- amorphous Ge<sub>0.08</sub>Si<sub>0.13</sub>Sb<sub>0.27</sub>Se<sub>0.39</sub>S<sub>0.13</sub>: an ML model of a learned potential density ρ 4.19 g/cm^3
- ZnAuZr<sub>2</sub> in P4/mmm, no. 123: ML-r2SCAN meta-GGA shear modulus G 33.0 GPa
- Pb(001) on SrHfO3(001) (orthorhombic perovskite structure): ML-r²SCAN+rVV10 (remark: this method failed a lab check) interfacial cleavage energy 0.55 J/m²
- amorphous Sb41As30S19Se10: ML-r2SCAN meta-GGA (remark: a learned potential made the glass) ε(0) 27.5